Properties predicted by machine learning for possibly hypothetical materials:

We ran ML-r2SCAN meta-GGA on Sc$_{2}$NiPdSi$_{4}$ (Amm2, no. 38) and found that its plasma frequency is 4.21 eV. When the junction between β-AlIn$_{0.25}$Ga$_{0.75}$O$_{3}$ and β-Al$_{1.25}$In$_{0.5}$Ga$_{0.25}$O$_{3}$ (substrate: β-Al$_{0.5}$In$_{0.5}$GaO$_{3}$(001)) is calculated with an ML model of a dielectric-dependent hybrid with spin–orbit coupling (remark: this method failed a lab check), the electron barrier from β-AlIn$_{0.25}$Ga$_{0.75}$O$_{3}$ into β-Al$_{1.25}$In$_{0.5}$Ga$_{0.25}$O$_{3}$ is -0.03 eV. We ran ML-HSE06 hybrid DFT on a-Al$_{0.61}$Si$_{0.35}$Ti$_{0.04}$O$_{1.275}$N$_{0.28}$ (remark: a learned potential made the glass) and found that its estimated bandgap with tail states is 3.85 eV. We ran ML-r²SCAN with hybrid band edges on amorphous Hf2La2O7 on SiGe3 (remark: a learned potential made the glass; this method failed a lab check) and found that its electron barrier height is 2.55 eV. We ran ML-r²SCAN+rVV10 with HSE06 band edges on a Pd(001) coating on TiO2-terminated SrTiO$_{3}$(001) and found that its Φ$_{Bn}$ is 0.77 eV. We ran ML-r2SCAN meta-GGA on Bi$_{2}$CuGeO$_{6}$ (Pbcn, no. 60) (remark: without LO-TO splitting) and found that its maximum zone-center phonon frequency (no LO-TO splitting) is 762 cm-1. When a Fe(110) coating on Ca-terminated CaZrO$_{3}$(010) is calculated with ML-r²SCAN+rVV10 with HSE06 band edges, the Φ$_{Bn}$ is 1.58 eV. We ran ML-r²SCAN+rVV10 on 2L-TaOsSe$_{4}$ (remark: this method failed a lab check) and found that its work of separation is 0.356 J m-2.